Estimated by a model fitted to DFT

* monoclinic Li3TaO4(001)/tetragonal LaOF(100) interface: ML-predicted r2SCAN+rVV10 work of separation 1.43 J/m²
* tetragonal Si3Ge(110) [diamond structure (100)]/tetragonal BaSrTi2O6(110) [perovskite (100)] interface: ML-predicted r2SCAN+rVV10 work of separation 1.86 J/m²
* zircon-type HfSiO4(101)/monoclinic HfSe3(001) interface: ML-predicted r2SCAN+rVV10 work of separation 0.45 J/m²
* F-43m InAs(100) on R-3m KPrS2(10-14): ML-predicted r2SCAN+rVV10 work of separation 0.61 J/m²
* tetragonal Mo5Ge3(110)/tetragonal Mn2Au(001) interface: ML-predicted r2SCAN+rVV10 work of separation 3.53 J/m²
* monoclinic TiO(001)/hexagonal Be(0001) interface: ML-predicted r2SCAN+rVV10 work of separation 2.44 J/m²
* Fm-3m Cu(100) on Pm-3n Nb3Sn(100): ML-predicted r2SCAN+rVV10 work of separation 3.15 J/m²
* tetragonal Ta4N5(100)/fcc Au(100) interface: ML-predicted r2SCAN+rVV10 work of separation 2.23 J/m²